| formula | symmetry | method | remark | total magnetic moment per atom [μB/atom] |
|---|---|---|---|---|
| CrCo2Si4 | C2/m | ML-DFT (r2SCAN) | - | 0.00 |
| ZnIn2GeO6 | R3 | ML-r2SCAN+U | - | 0.00 |
| CuCa17Sb6S36 | Pm | ML-HSEsol | - | 0.00 |
| Zr4C3Bi | Cmmm | ML-DFT (r2SCAN) | - | 0.00 |
| ordered Cd0.5Zn0.5BeTe2 | P2 | ML-r2SCAN+rVV10 | - | 0.00 |
| Ba2Al7O18 | P-1 | ML-DFT (r2SCAN) | - | 0.03 |
| Ti3SiN6 | P-62m | ML-DFT (r2SCAN) | - | 0.00 |
| CaPaZnBiO6 | P21/m | ML-r2SCAN+U | - | 0.00 |
| K7Cr4AgO16 | P-1 | ML-r2SCAN+rVV10 | - | 0.00 |
| As2NiMnO6 | P21/c | ML-r2SCAN+U | - | 0.00 |
| Sr2Ca2Dy2NiAl2O11 | C2/m | ML-DFT (r2SCAN) | 4f moments left out | 0.00 |
| La2YHfP4 | Pm | ML-DFT (r2SCAN) | - | 0.00 |